Machine-learning estimates, not calculations

ML-predicted HSE06 predicts that an extra N atom between lattice sites with C at a site normally held by Si as its nearest neighbour in α-quartz SiO2 (P3221) (remark: shallow levels aren't counted) has a E_C − ε(+2/+1) of 7.06 eV.

ML-HSE06 predicts that the Ag-on-W substitution and one Mo atom in place of a host W atom on neighbouring sites in bulk 2H-WS2 (remark: shallow levels aren't counted) has a -1/-2 thermodynamic level below the CBM of 0.64 eV.